Estimates from a network trained on simulations for possibly hypothetical materials (not simulated directly):

With ML-DFT-HSE06, we obtain for Ce2VO4 in P21/c, #14 a birefringence of 0.089.
With ML-r²SCAN+U and HSE06, we obtain for Rb4Cs2Fe2O5 in P1, #1 a birefringence of 0.049.
Calculations on NaBi3O5 in Pbam, #55 with ML-r²SCAN, of the electrons alone, at long wavelengths yield a birefringence of 0.172.
With ML-DFT-HSE06, we obtain for Li4SnSe4 in Pnma a birefringence of 0.103.